Predictions of a model fitted to DFT for real and hypothetical materials:

When monoclinic Ca8 Os2 Sn1 V3 Zn1 [P2/m, No. 10] is calculated with ML-DFT-r2SCAN, the formation enthalpy is -0.12 eV per atom.

When the (001) surface of triclinic Al24 O46 Sn3 Ta1 Tc1 [P$\bar{1}$, No. 2] is calculated with ML-DFT-r2SCAN, the surface energy per unit area is 0.94 J/m^2.

When triclinic Li1 Nb2 O5 [P$\bar{1}$, No. 2] is calculated with ML-DFT-HSE06, the electronic contribution to the dielectric constant is 5.92.

When InGaSiTeSe [P3m1] is calculated with ML-G0W0 with spin-orbit coupling, the estimated band gap is 1.12 eV.

We ran ML-r2SCAN+rVV10 on the (210) surface of orthorhombic Ba4 Bi1 Li1 S3 [Pnma, No. 62] and found that its surface energy per unit area is 0.57 J/m^2.

When the (001) surface of orthorhombic Hf3 Li1 Rh4 [Cmcm, No. 63] is calculated with ML-RPBE, the DFT-RPBE CO adsorption energy is -1.49 eV.

When cubic Ga1 Pa3 [Pm$\bar{3}$m, No. 221] is calculated with ML-DFT-r2SCAN, the incompressibility is 103 GPa.

When the (010) surface of orthorhombic Ag2 Mn1 N11 Nb7 [P2$_{1}$2$_{1}$2$_{1}$, No. 19] is calculated with an ML model of the study of adsorption in HSE06+D4 (starting from r2SCAN's structures), the HSE06+D4 adsorption energy of chlorine is -1.84 eV.

We ran ML-r2SCAN+rVV10 on the ML α-In$_{2}$Se$_{3}$ (octahedral In down)/MoSi$_{2}$ (110) interface and found that its unrelaxed W$_{sep}$ is 1.24 J/m^2.

We ran ML-DFT-r2SCAN on tetragonal Li1 S3 Zr2 [P4/mmm, No. 123] and found that its estimated band gap is 0.00 eV.

We ran ML-r2SCAN with hybrid band edges on Ti$_{0.8}$Mg$_{0.2}$O$_{1.8}$/Ga$_{2}$AsP (remark: a learned potential made the glass; this method failed a lab check) and found that its conduction-edge offset (Ti$_{0.8}$Mg$_{0.2}$O$_{1.8}$ minus Ga$_{2}$AsP) is 0.35 eV.

When monoclinic MgV$_{2}$O$_{6}$ (001) covered by rock-salt KF (100) is calculated with ML-r2SCAN+rVV10 with HSE06 band edges, the ΔE$_{v}$ (KF relative to MgV$_{2}$O$_{6}$) is -1.80 eV.

We ran ML-RPBE on the (011) surface of triclinic Mo1 O6 Zn3 [P1, No. 1] and found that its DFT-RPBE CH$_{3}$ adsorption energy is 0.87 eV.

When the In$_{0.125}$Al$_{0.3125}$Ga$_{0.5625}$N–In$_{0.1875}$Al$_{0.125}$Ga$_{0.6875}$N heterointerface on Al$_{0.125}$Ga$_{0.875}$N(10$\bar{1}$0) is calculated with ML-HSE06 + spin-orbit coupling (remark: this method failed a lab check), the ΔE$_{v}$ (In$_{0.125}$Al$_{0.3125}$Ga$_{0.5625}$N relative to In$_{0.1875}$Al$_{0.125}$Ga$_{0.6875}$N) is -0.19 eV.

We ran ML-DFT-r2SCAN on the (121) surface of NdScO3 [Pnma] (remark: 4f levels left out) and found that its ionization potential (IP) is 6.23 eV.

We ran ML-r2SCAN+rVV10 with HSE06 band edges on monoclinic InNbO$_{4}$ (010) covered by PbFCl-type BaHCl (001) and found that its ΔE$_{v}$ (BaHCl relative to InNbO$_{4}$) is 1.27 eV.

We ran ML-DFT-r2SCAN on Ca2PtAlO6 [R-3m] and found that its bare plasma frequency ω$_{pl}$ is 1.22 eV.

We ran ML-DFT-HSE06 on monoclinic As12 At12 H3 Rb2 Tb1 [Cm, No. 8] (remark: 4f levels left out) and found that its estimated band gap is 1.34 eV.

We ran ML-r2SCAN with HSE06 band edges on substitutional C on the P site in orthorhombic ruthenium diphosphide [Pnnm, No. 58] (remark: further charges may be stable) and found that its (0/-) defect level above the top of the valence band is 0.54 eV.

When trigonal Co$_{2}$AlSi$_{2}$ (01$\bar{1}$1) on monoclinic SrBi$_{2}$O$_{4}$ (100) is calculated with ML-r2SCAN+rVV10 with HSE06 band edges (remark: this method failed a lab check), the barrier height Φ$_{Bn}$ is 0.77 eV.

When Na2MgS2 [P3m1] is calculated with ML-DFT-r2SCAN, the effective mass of holes is 2.05 mₑ.

We ran ML-HSE06 + spin-orbit coupling on the CdS$_{0.25}$Te$_{0.75}$–Hg$_{0.5}$Cd$_{0.5}$Te heterointerface on CdTe(110) (remark: this method failed a lab check) and found that its ΔE$_{v}$ (CdS$_{0.25}$Te$_{0.75}$ relative to Hg$_{0.5}$Cd$_{0.5}$Te) is -0.32 eV.

We ran ML-r2SCAN, quasi-harmonic to first order on monoclinic Ca1 N4 S3 Sr2 Zr3 [C2/c, No. 15] and found that its mean linear thermal expansion coefficient at 300 K from r2SCAN is 9.3 10⁻⁶/K.

When BaMn2(AsO4)2 [R-3] is calculated with ML-r2SCAN+U, the effective mass of holes is 8.1 mₑ.

When MgPb2 [P63/mmc] is calculated with ML-DFT-r2SCAN, the shear modulus of elasticity is 8.1 GPa.

We ran ML-DFT-HSE06 on substitutional N on the O site in trigonal K3 Na1 O6 Te2 [P$\bar{3}$, No. 147] (remark: further charges may be stable) and found that its (0/-) defect level above the top of the valence band is 2.48 eV.

When the (001) surface of tetragonal Ba1 Ga1 Gd1 O3 Sn1 Sr1 [P4/nmm, No. 129] is calculated with ML-DFT-PBEsol, the vacuum work function is 1.42 eV.

When Nb4V3Fe4Pd [Ima2] is calculated with ML-DFT-r2SCAN, the bare plasma frequency ω$_{pl}$ is 2.03 eV.

We ran ML-r2SCAN+rVV10 on amorphous C56Si28Al16 oxide (remark: a learned potential made the glass) and found that its formation energy is -2.57 eV per atom.

We ran ML-DFT-r2SCAN on the (10$\bar{1}$0) surface of hexagonal B3 Ir1 Re6 [P6$_{3}$mc, No. 186] and found that its vacuum work function is 4.96 eV.

We ran ML-r2SCAN+rVV10 on Pnma CaTiO3(100) on I-42m Cu2CdSnS4(001) (remark: this method failed a lab check) and found that its interfacial work of separation is 0.58 J/m^2.

We ran ML-DFT-r2SCAN on cubic Cu4 Pt2 Rh1 Zn3 [Fm$\bar{3}$m, No. 225] and found that its estimated band gap is 0.00 eV.